Estimates, from a fitted model

# ML-estimated atomic volume Ω [Å³]; ML-estimated formation enthalpy [eV per atom]; ML-estimated bulk modulus [gigapascals]; ML-estimated thermal conductivity [W/mK]
Ce5B2C5 16.23 -0.53 100 5.4
BaMg5Sb4 29.2 -0.68 36 2.23
Ge3La2Mn3O12 (No. 230) 12.72 -2.53 130 2.45
Co2Ge2Ni 12.47 -0.24 180 21.0
F20Mo3O3Sn2 15.13 -2.44 15 1.09
Ba2Br6FO4Si4 25.2 -2.34 19 0.99
B2BaO7Y2 (No. 63) 13.16 -3.43 110 2.66
CeTlAg2S3 23.6 -1.00 42 0.51
LiEuGeS3 21.7 -1.44 42 1.46
Ba4Br2Ge3O9 19.56 -2.59 56 1.74
S2Sb2Zn 24.4 -0.42 43 1.30
AsF4Na 15.07 -2.45 16 1.10
HfLa2O6Sr 15.18 -3.70 130 2.43
F5KS 15.94 -2.11 11 1.05
AlMg3NaO20W5 11.70 -2.55 120 2.57
BaCo2O5Pr 12.88 -2.36 120 4.05